# Machine-learning estimates for possibly hypothetical materials (not calculations)

Y2(SeO3)3 [P6_3/m, #176] | ML-r²SCAN (remark: without LO-TO splitting) | top optical phonon 918 cm⁻¹
In0.125Ga0.875As/In0.5Ga0.5P on InP(001) | ML-HSE06+SOC (remark: this method failed a lab check) | hole barrier from the first layer into the second 0.4 eV
Be2GeSiAs4 [I-4, #82], substitutional Fe impurity at the Be site, in the growth limit that most favours this defect | ML-r2SCAN with HSE06 band edges (remark: further charges may be stable) | formation energy with Fermi level in mid gap 1.1 eV
Ca2IrGa3 [P6_3/mmc, #194] | ML-r²SCAN | shear modulus 54 GPa